Neural-network predictions (not calculations)

ML-r²SCAN gives the (101) face of MgBe2WN4 in I-42m a valence band maximum below the vacuum level of 5.30 eV.
ML-r²SCAN with HSE06's shift gives amorphous germanium silicon oxide (Ge0.9Si0.1O2) (remark: a learned potential made the glass; this method failed a lab check) a predicted Tauc bandgap Eg of 5.03 eV.
ML-r²SCAN+D3 gives a-Ge–As–Te (47 at.% Ge, 3 at.% As and 50 at.% Te) (remark: a learned potential made the glass) an energy of formation of 0.06 eV atom⁻¹.
ML-r²SCAN predicts that Fe–Y–Hf–Nb amorphous alloy (44 at.% Fe, 25 at.% Y, 20 at.% Hf and 11 at.% Nb) (remark: a learned potential made the glass; the modulus is about 15% above a fully relaxed glass's) has a Young's modulus of elasticity of 67 GPa.
ML-r²SCAN predicts that a-Ga–Hf–Se (36 at.% Ga, 21 at.% Hf and 43 at.% Se) (remark: a learned potential made the glass) has a total dielectric constant (electronic + ionic) of 17.1.
ML-r²SCAN+rVV10 predicts that a W(110) coating on WO2(111) (tugarinovite type) (remark: this method failed a lab check) has a separation work of 2.74 J/m2.
ML-r²SCAN with hybrid band edges gives an a-Al0.9Si0.1N1.03/GaN stack (remark: a learned potential made the glass; this method failed a lab check) a CBO (Al0.9Si0.1N1.03 relative to GaN) of 1.13 eV.
ML-r²SCAN predicts that the (011) face of Sc2Ni3Si5 in Ibam has a work function φ of 4.41 eV.
ML-r²SCAN with HSE06 band edges gives Si(B) in SrSiB2O6 in P21/c (remark: further charges may be stable) a (0/−) acceptor level above the valence band of 5.15 eV.
ML-r²SCAN+U predicts that the (101) face of CdFeF4 in P42/n (from the bulk band edges) has a valence band maximum below the vacuum level of 5.76 eV.
ML-HSE06 predicts that C(Bi) in bismuth triiodide in R-3 (remark: further charges may be stable) has a (0/−) acceptor level above the valence band of 1.19 eV.
ML-r²SCAN predicts that NiIr3Si4 in P21/m has an average linear thermal expansivity at room temperature of 7.6 ppm/K.
ML-r²SCAN+rVV10 gives Ti7C4N2 in P-4 an E_form of -1.33 eV atom⁻¹.
ML-r²SCAN+rVV10 predicts that GaAsO4(0001) covered by Bi(0001) (remark: this method failed a lab check) has an ideal work of separation (W_sep) of 0.56 J/m2.
ML-r²SCAN gives W3La on amorphous HfSiO4 (remark: a learned potential made the glass) a work per unit area to separate the interface without relaxation of 1.95 J/m2.
ML-r²SCAN+rVV10 gives amorphous Si41C24H18N17 at 2.093 g/cm³ (remark: a learned potential made the glass) a formation energy E_f of -0.17 eV atom⁻¹.
ML-r²SCAN predicts that the (11-21) surface of Y2Sc2Zr2BeB11 in P-6m2 has a surface energy of 2.46 J/m2.
ML-HSE06 + SOC gives a GaN/In0.25Al0.5Ga0.25N heterostructure grown on In0.3125Ga0.6875N(0001) (remark: this method failed a lab check) a conduction band discontinuity ΔEc (positive if higher in In0.25Al0.5Ga0.25N) of 0.01 eV.
ML-r²SCAN predicts that YAl4As5 in P21 (temperature: 300) has an isotopically pure average lattice thermal conductivity at room temperature (r2SCAN, BTE) of 8.8 W/(m K).
ML-r²SCAN+rVV10 with HSE06 band edges predicts that Y(Zn) in ZnGaPS in Pmn21 (under the most favorable growth conditions for the defect) (remark: further charges may be stable) has a defect formation enthalpy with the Fermi energy at midgap of 1.93 eV.
ML-r²SCAN gives diamond(100) with a Sb overlayer an interface energy E_int of 4.17 J/m2.
ML-r²SCAN+rVV10 gives the (110) face of Rb4Ce2US12 in C2/m a valence band maximum below the vacuum level of 4.62 eV.
ML-r²SCAN gives Ta3Cu on amorphous ZrO2 (remark: a learned potential made the glass; this method failed a lab check) an effective gate work function φm,eff of 3.97 eV.
ML-r²SCAN+rVV10 with HSE06 band edges gives IrO2(110)/1L-SnSe (remark: this method failed a lab check) an n-SBH of 0.90 eV.